According to ML-r2SCAN+rVV10 with HSE06 band edges, the MgCu2(100) (Fd-3m)/B6O(01-12) (R-3m) contact (remark: this method failed a lab check) has an electron barrier of 1.23 eV.
At the ML-r2SCAN+rVV10 level, the CoHBr2 bilayer (remark: this method failed a lab check) shows a work of separation of 0.224 J/m².
According to ML-HSE06, a Sr atom occupying a Cs lattice site in MoCsS2 [#215] (remark: further charges may be stable) has a transition level above valence band (0/-1) of 1.70 eV.
According to ML-PBEsol, the (1 1 0) Cu2Gd surface [#74] has a work function of 3.31 eV.
According to ML-r2SCAN+rVV10, Al5Ca3Ba4 [#194] has a shear modulus of 17.0 GPa.
At the ML-r2SCAN level, SnNi5Ga3Mn3Y6 [#24] shows a plasma frequency of 1.79 eV.
According to ML-r2SCAN+D4, AmF2 [#194] has a formation energy of -3.73 eV per atom.
According to ML-r2SCAN, GaTa3C [#63] has a plasma frequency of 3.48 eV.
At the ML-r2SCAN and r2SCAN+rVV10 level, Cs2GeTe3 [C2/m] shows a static dielectric constant of 8.0.
According to ML-r2SCAN+D3, amorphous germanium-selenium-oxygen (33 at.% Ge, 55 at.% Se and 12 at.% O) (remark: a learned potential made the glass) has a formation energy of -0.34 eV/atom.
According to ML-r2SCAN, Cu7Ta2Ca3Li3Si3 [#59] has a plasma frequency of 2.36 eV.
At the ML-HSE06 level, BaLaAlTiO6 [P4mm] shows a predicted band gap of 3.86 eV.
According to ML-r2SCAN+rVV10 with HSE06 band edges, a BaTe(100) (Fm-3m)/NaTmS2(0001) (R-3m) junction (remark: 4f levels left out) has a valence offset (film less substrate) of 0.53 eV.
At the ML-r2SCAN+rVV10 level, the RuO2(101) (P42/mnm)/ZnSe(100) (F-43m) interface (remark: this method failed a lab check) shows a work of separation of 0.89 J/m².
According to ML-r2SCAN+rVV10, the LiCoO2(10-14) (R-3m)/Ba3In2O6(001) (I4/mmm) interface, lattice match 2 (remark: this method failed a lab check) has a work of separation of 1.18 J/m².
According to ML-r2SCAN, amorphous La57H43 at 1.951 g/cm³ (remark: a learned potential made the glass) has a static dielectric constant of 16.5.
At the ML-r2SCAN level, the (1 1 -1) Ru2LaBa3O9 surface [#15] shows a surface energy of 0.96 J/m².
At the ML-HSE06+SOC level, Al0.4375Ga0.5625As0.4375P0.5625/In0.6875Al0.3125P on AlAs0.0625P0.9375(110) (remark: this method failed a lab check) shows a hole barrier from the first layer into the second of -0.10 eV.
At the ML-r2SCAN+rVV10 level, Al(111) on SiO2(0001) (quartz structure) (remark: this method failed a lab check) shows a work of separation of 0.22 J/m².
At the ML-r2SCAN level, the (100) surface of Mg3Cd2Te5 [C2] shows an ionization potential of 5.98 eV.
At the ML-r2SCAN+rVV10 level, ZnGeAsP [#9] (temperature: 300) shows a mean lattice thermal conductivity with one isotope of each element at 300 K by the Boltzmann equation in r2SCAN of 25.6 W/(m K).
At the ML-r2SCAN level, the (11-1) surface of Sr2Sc2Ge2O9 [P21/c] shows an ionization potential of 5.91 eV.
At the ML-r2SCAN+rVV10 level, the Li2Se(110) (Fm-3m)/ZnS(110) (F-43m) interface (remark: this method failed a lab check) shows a work of separation of 0.88 J/m².
At the ML-r2SCAN level, the (-111) surface of Pd3Cu3Sn2 [P1] shows a work function of 4.65 eV.